glassy Ge25Si7Te64Se4 by ML-r2SCAN+rVV10 (remark: a learned potential made the glass) => Young's modulus 20.2 GPa
amorphous Co68O17B6Zr9 by ML-r2SCAN (remark: a learned potential made the glass; the modulus is about 15% above a fully relaxed glass's) => Young's modulus 138 GPa
glassy Sb11Se29As47S13 by ML-r2SCAN+rVV10 (remark: a learned potential made the glass) => Young's modulus 18.9 GPa
amorphous B56Si39Zr5 oxide by ML-r2SCAN+rVV10 (remark: a learned potential made the glass) => Young's modulus 38.1 GPa
amorphous Ag83B17 oxynitride with 15% N by ML-r2SCAN+rVV10 (remark: a learned potential made the glass) => Young's modulus 55 GPa
amorphous Zn68Ba25B7 oxide by ML-r2SCAN+rVV10 (remark: a learned potential made the glass) => Young's modulus 59 GPa
glassy As16Ga38Te27Se19 by ML-r2SCAN+rVV10 (remark: a learned potential made the glass) => Young's modulus 35.6 GPa
amorphous Si73Mg24Cr3 oxide by ML-r2SCAN+rVV10 (remark: a learned potential made the glass) => Young's modulus 75 GPa
glassy As39Ge16Se45 by ML-r2SCAN+rVV10 (remark: a learned potential made the glass) => Young's modulus 19.1 GPa
glassy Si0.52Al0.25Zr0.23O0.805N0.714 by ML-r2SCAN+rVV10 (remark: a learned potential made the glass) => Young's modulus 155 GPa
amorphous Ag35S15Se50 by ML-r2SCAN+rVV10 (remark: a learned potential made the glass) => Young's modulus 30.2 GPa
amorphous Zn55Ti38Y7 oxide by ML-r2SCAN+rVV10 (remark: a learned potential made the glass) => Young's modulus 104 GPa
glassy Ge7Se65Te28 by ML-r2SCAN+rVV10 (remark: a learned potential made the glass) => Young's modulus 15.0 GPa
glassy As34Ge21Te45 by ML-r2SCAN+rVV10 (remark: a learned potential made the glass) => Young's modulus 23.0 GPa
glassy 54SrO–46MgO (mol%) by ML-r2SCAN+rVV10 (remark: a learned potential made the glass) => Young's modulus 70 GPa
glassy 35.9Al2O3–42.7HfO2–16.8La2O3–4.6SiO2 (mol%) by ML-r2SCAN+rVV10 (remark: a learned potential made the glass) => Young's modulus 119 GPa
glassy 86SnO2–14SiO2 (mol%) by ML-r2SCAN+rVV10 (remark: a learned potential made the glass) => Young's modulus 114 GPa
glassy Si52C15Ni24H9 (2.275 g/cm3) by ML-r2SCAN+rVV10 (remark: a learned potential made the glass) => Young's modulus 131 GPa
glassy Ga9S84Te7 by ML-r2SCAN+rVV10 (remark: a learned potential made the glass) => Young's modulus 13.9 GPa
glassy Sb58Hf11Te31 by ML-r2SCAN+rVV10 (remark: a learned potential made the glass) => Young's modulus 30.7 GPa
amorphous Se22Ga22S56 by ML-r2SCAN+rVV10 (remark: a learned potential made the glass) => Young's modulus 21.2 GPa
amorphous La47Ti36Nb17 oxide by ML-r2SCAN+rVV10 (remark: a learned potential made the glass) => Young's modulus 90 GPa
glassy 67.5SiO2–16.6B2O3–15.9Na2O (mol%) by ML-r2SCAN+rVV10 (remark: a learned potential made the glass) => Young's modulus 44.7 GPa
amorphous Al65B20Ta15 oxide by ML-r2SCAN+rVV10 (remark: a learned potential made the glass) => Young's modulus 124 GPa